{"formula": "BaPtAs2O5", "sg": "Pnma", "case": "(100) face, from the bulk band edges", "xc": "ML-DFT (r2SCAN)", "ionization potential [eV]": 5.02}
{"formula": "CdSiN2", "sg": "Pna21", "case": "(100) face, from the bulk band edges", "xc": "ML-hybrid DFT (HSE06)", "ionization potential [eV]": 6.13}
{"formula": "radium lanthanum bismuth oxide (Ra3LaBiO6)", "sg": "R-3c", "case": "(0001) face, from the bulk band edges", "xc": "ML-hybrid DFT (HSE06)", "ionization potential [eV]": 3.06}
{"formula": "Ag2In2SiSe6", "sg": "Cc", "case": "(010) face, from the bulk band edges", "xc": "ML-r2SCAN+rVV10", "ionization potential [eV]": 5.89}
{"formula": "Ba3SrSi2S8", "sg": "P-1", "case": "(010) surface, from the bulk band edges", "xc": "ML-r2SCAN+rVV10", "ionization potential [eV]": 4.90}
{"formula": "Sb4SiSe8", "sg": "F-43m", "case": "(210) face, from the bulk band edges", "xc": "ML-r2SCAN+rVV10", "ionization potential [eV]": 5.09}
{"formula": "In2GeSe4", "sg": "Pnma", "case": "(001) face, from the bulk band edges", "xc": "ML-DFT (r2SCAN)", "ionization potential [eV]": 5.49}
{"formula": "ZnSiP2", "sg": "P-4m2", "case": "(001) face, from the bulk band edges", "xc": "ML-DFT (r2SCAN)", "ionization potential [eV]": 4.50}
{"formula": "HgMg2As2", "sg": "P-3m1", "case": "(10-12) surface, from the bulk band edges", "xc": "ML-r2SCAN+rVV10", "ionization potential [eV]": 4.66}
{"formula": "AgSc(SeO4)2", "sg": "C2/m", "case": "(110) face, from the bulk band edges", "xc": "ML-DFT (r2SCAN)", "ionization potential [eV]": 7.86}
{"formula": "sodium platinum carbide (Na8PtC8)", "sg": "P42/nmc", "case": "(101) face, from the bulk band edges", "xc": "ML-DFT (r2SCAN)", "ionization potential [eV]": 3.01}
{"formula": "Sr3TcH7", "sg": "P63/mmc", "case": "(10-10) surface, from the bulk band edges", "xc": "ML-DFT (r2SCAN)", "ionization potential [eV]": 2.68}